# Estimates from a network trained on simulations for real and hypothetical materials (not first-principles results)

1L Bi2Te3/RhTe2 interface by ML-r²SCAN+rVV10 with HSE06 band edges (remark: this method failed a lab check) → n-type barrier height -0.2 eV
orthorhombic Cs2La2S5 [No. 64] by ML-HSE06 → estimated bandgap 2.3 eV
orthorhombic Sr2LaTaO6 [No. 44] by ML-r2SCAN → mh* 3.0 m_0
LiCsFe2Se4 [C2] by ML-r²SCAN+rVV10 → electron band mass 4 m_0
RhGe on InGaP2(110) by ML-r2SCAN → interfacial energy σ 0.8 J/m^2
rhombohedral SrIrZr2N4 [No. 166] by ML-r2SCAN → estimated bandgap 0.0 eV
triclinic BiCuW2O8 [No. 2], H_i defect by ML-r²SCAN with HSE06 band edges (remark: further charges may be stable) → trap level Et − Ev (+1/0) 1.6 eV
film of Pd2Ge on Ge(110) by ML-r²SCAN with HSE06 band edges (remark: this method failed a lab check) → n-type barrier height 0.6 eV